These notes report only estimates from a machine-learned model of what the named methods would give, not calculations or measurements. Some random noise has been added.

For a system consisting of interstitial W in the first coordination shell of the Mg-on-Al substitution in θ-Al2O3, the ML-HSE06 defect binding energy (pair and separate parts all uncharged, positive means bound) is about 5.77 eV.
The ML-HSE06 result for the defect-pair binding energy (all species neutral, positive for attraction) of Cl at a site normally held by Se in the first coordination shell of the S-on-Se substitution in zinc-blende ZnSe is about 0.7 eV.
Entry for the 1NN complex of the Cr_i defect with the Li-on-Zn substitution in zinc-blende ZnS: ML-HSE06 neutral-pair binding energy = 4.1 eV.
For the neutral binding energy (referenced to the two isolated neutral defects, positive if pairing is favoured) of Fe at an interstitial site and the Br-on-Se substitution in adjacent positions in the WSe2 (P63/mmc) lattice, ML-HSE06 yields about -0.08 eV.
The entry for the first-neighbour pair formed by substitutional N on the O site and one Au atom in an interstitial position in MgO (Fm-3m) records the ML-HSE06 neutral-state binding energy as about 2.0 eV.
For one S atom in place of a host O atom immediately neighbouring a single vanadium interstitial in LaAlO3 (R-3c), we find the ML-HSE06 binding energy (separated minus paired, all defects neutral) to be 0.7 eV.
According to ML-HSE06, the neutral-pair binding energy for the nearest-neighbour configuration of the Ta_i defect and interstitial Zn in wurtzite AlN equals 0.5 eV.
[ML-HSE06] The binding energy (separated minus paired, all defects neutral) for S substituting for O paired with vanadium at an interstitial site at nearest-neighbour distance in In2O3 is 0.2 eV.
The entry for B on the Mo sublattice next to Cl substituting for S in monolayer MoS2 records the ML-HSE06 pair stabilization energy (energy saved by combining two neutral defects into a neutral complex) as 2.37 eV.
In the case of the 1NN complex of interstitial vanadium with Mo at an interstitial site in bulk 2H-WS2, the binding energy (separated minus paired, all defects neutral) from ML-HSE06 is 1.6 eV.
In the ML-HSE06 description of a single Bi atom replacing O paired with an interstitial Ru atom at nearest-neighbour distance in polar orthorhombic HfO2 (remark: all defects neutral), the pairwise binding energy is 3.4 eV.
